{"compound": "Sr2Fe2In", "space_group": "Immm, no. 71", "method": "ML-DFT-r2SCAN", "700–1350 nm absorption cross section per volume of a sphere in water in the small-particle limit [μm²/μm³]": 6.36}
{"compound": "Ra3TiS5", "space_group": "I4/mcm, no. 140", "method": "ML-r²SCAN+rVV10", "lattice vibrational free energy at 50 K [meV atom⁻¹]": 28.8}
{"compound": "Zr3Mn2Al", "space_group": "P4/mmm", "method": "ML-DFT-r2SCAN", "daylight transmittance of a 10 nm film [%]": 21.3}
{"compound": "Mo3Se2S4", "space_group": "P-6m2", "method": "ML-r²SCAN+rVV10 and r²SCAN", "magnitude of the hydrostatic piezoelectric coefficient dh [pC/N]": 0.06}
{"compound": "AgHg7ClF7", "space_group": "Cmm2, no. 35", "method": "ML-r²SCAN+rVV10", "E [GPa]": 29.3}
{"compound": "Al3O3(NO4)", "space_group": "R3m, no. 160", "method": "ML-DFT-r2SCAN", "largest longitudinal piezoelectric charge coefficient [pC/N]": 4.2}
{"compound": "KPrTe2", "space_group": "Fd-3m, no. 227", "system": "at a temperature of 300 K", "method": "ML-r²SCAN+rVV10", "median lifetime of the phonons responsible for heat conduction [ps]": 15.6}
{"compound": "Na2Te(110) grown on CsF(100)", "method": "ML-r²SCAN+rVV10 with HSE06 band edges", "band offset CBM(Na2Te) − CBM(CsF) [eV]": -0.76}
{"compound": "CdTe(111)B with a monoclinic MoTe2(001) overlayer", "method": "ML-r²SCAN+rVV10", "shortest nearest-neighbor distance across the interface [angstrom]": 3.02}
{"compound": "Rh3PdAl4", "space_group": "P4/mmm, no. 123", "method": "ML-DFT-r2SCAN", "universal anisotropy factor AU": 0.34}
{"compound": "Cs2NaSbBr6", "space_group": "Fm-3m, no. 225", "method": "ML-r²SCAN+rVV10", "valence band DOS mass [m0]": 6.3}